Estimated by a model fitted to DFT

According to ML-predicted HSE06, Ge on Ga's site next to Sb on Ga's site in wurtzite GaN in P63mc (remark: shallow levels aren't counted) has a +2/+1 level below the conduction band minimum of 0.2 eV.

According to estimated HSE06, the C_i-Cu_i pair in bulk 2H-MoS2 has a binding energy of the neutral pair of 1.23 eV.

According to ML-estimated HSE06 hybrid DFT, H in an interstitial position paired with vanadium in an interstitial position in rutile TiO2 (remark: shallow levels aren't counted) has a (+3/+2) level relative to the valence band maximum of 2.54 eV.

According to surrogate HSE06, a nearest-neighbor pair of a Zn_Hf substitution and Nb in place of one Si atom in hafnon, HfSiO4 has a binding energy (positive if they attract) (Nb_Si(-1) + Zn_Hf(-2) → Nb_Si–Zn_Hf(-3)) of -0.16 eV.

According to surrogate r2SCAN, C on the Cu site paired with a Cu vacancy in Cu in Fm-3m (fcc) has a migration energy of 0.97 eV.

At the ML-estimated HSE06 level, S on Se's site next to Ta on W's site in 2H-WSe2 in P63/mmc shows a defect-pair binding energy for S_Se(0) + Ta_W(-1) → S_Se–Ta_W(-1) of 0.02 eV.

At the surrogate HSE06 level, Ga on the O sublattice paired with a vacancy left by a missing In atom at nearest-neighbour distance in bixbyite In2O3 (remark: shallow levels aren't counted) shows a +2/+1 charge-state transition energy above the VBM of 2 eV.

According to surrogate HSE06, the As_O-I_O pair in Si2N2O in Cmc21 has a binding energy (positive if they attract) (As_O(-1) + I_O(+1) → As_O–I_O(0)) of 0.76 eV.

At the ML-predicted r2SCAN level, the Sn interstitial with charge +4 in YF3 in Pnma (orthorhombic) shows a kinetic barrier to long-range diffusion of 2.18 eV.

At the surrogate HSE06 level, a complex of a Sc_Si substitution and silicon in place of one nitrogen atom in β-Si3N4 in P63/m shows a binding energy of the complex formed via Sc_Si(+1) + Si_N(+2) + h⁺ → Sc_Si–Si_N(+4) of 5.84 eV.

At the ML-estimated r2SCAN level, substitutional Ca on the W sublattice diffusing with a W vacancy in W in Im-3m (bcc) shows a migration barrier of 2.07 eV.

According to estimated HSE06, the Mn_Zr-Y_Zr complex in HfZrO4 in Pc (an ordered alloy) (remark: shallow levels aren't counted) has a transition level above valence band (+1/0) of 0.8 eV.